compound & space group & functional & predicted energy band gap [eV] \\
\hline
Co2AsS6 & P42/mnm & ML-HSE06 & 0.00 \\
MnPdTe$_{4}$ & P-1, no. 2 & ML-HSE06 & 0.00 \\
BaSr2WO6 & P21/c & ML-HSE06 & 4.40 \\
CuSSeI & P2$_{1}$/c, no. 14 & ML-HSE06 & 1.95 \\